Surrogate-model predictions

Crystal & Case & Method & Remark & Result \\
\hline
Si3N4 & diffusing Te interstitials carrying total charge -2, β-phase & ML-predicted r2SCAN & - & activation energy for migration 0.2 eV \\
alpha-quartz SiO2 & Ge_Si substitution paired with interstitial Cu & ML-predicted HSE06 & - & neutral binding energy 1.27 eV \\
m-HfO2 & Be on Hf's site next to In on Hf's site & ML-predicted HSE06 & shallow levels aren't counted & ε(+1/0) above the valence band maximum 0.64 eV \\
4H-SiC & Sr replacing a Si atom beside Li substituting for C & ML-predicted HSE06 & shallow levels aren't counted & transition level above valence band (+2/+1) 0.36 eV \\